Predictions of a model fitted to DFT (not calculations).

formula & symmetry & theory & refractive index n (λ = 589 nm) \\
\hline
K7PuPb3Se7S3 & P-1, triclinic & ML-r2SCAN+rVV10 shifted to the HSE06 gap & 2.48 \\
NaPtIO6 & P-31c, trigonal & ML-r2SCAN shifted to the HSE06 gap & 2.11 \\
EuAl2Se4 & Cccm, orthorhombic & ML-r2SCAN shifted to the HSE06 gap & 2.30 \\
NH3BH3 & Cmc2_1, orthorhombic & ML-r2SCAN+rVV10 shifted to the HSE06 gap & 1.57 \\
SnRhPuS6 & P312, trigonal & ML-r2SCAN shifted to the HSE06 gap & 3.25 \\
Fr4H2S & P4/mmm, tetragonal & ML-r2SCAN+rVV10 shifted to the HSE06 gap & 1.99 \\
ScWO3 & R-3, rhombohedral & ML-r2SCAN+U shifted to the HSE06 gap & 2.64 \\
NaClO2·3H2O & P-1 & ML-r2SCAN shifted to the HSE06 gap + SOC & 1.53 \\
FeInF6 & Fm-3m & ML-r2SCAN+U shifted to the HSE06 gap & 1.46 \\
AgAl2O2(AsO4) & C2/c, monoclinic & ML-r2SCAN shifted to the HSE06 gap & 1.72 \\
Hg2MnN8 & C2/m & ML-r2SCAN+U+rVV10 shifted to the HSE06 gap & 2.71 \\
LiErSe2 & R-3m, rhombohedral & ML-r2SCAN+rVV10 shifted to the HSE06 gap & 2.61 \\